A fitted model's guesses for possibly hypothetical materials (not calculations)

Calculations on amorphous Ta60Ti22Se18 oxide with ML-r²SCAN (remark: a learned potential made the glass) yield a static relative permittivity ε<sub>r</sub> of 19.2.
Calculations on amorphous Zn83Si14In3 oxide with ML-r²SCAN (remark: a learned potential made the glass) yield a static relative permittivity ε<sub>r</sub> of 11.1.